BaLa3Mg4 (P-42m)
functional: ML-r²SCAN
minimum Drude plasma frequency over polarization directions: 2.21 eV

Pm-3m Na3OCl(100) on Fm-3m NiO(100)
functional: ML-r2SCAN+rVV10
interface dipole potential step ΔV: -1.72 eV

SrNiGa (P4/nmm)
functional: ML-r²SCAN
reflectivity at 450 nm: 43.6 %

KFeN (R3m)
functional: ML-r²SCAN
predicted slope of the minimum direct gap vs. ln(V/V$_{0}$): -0.74 eV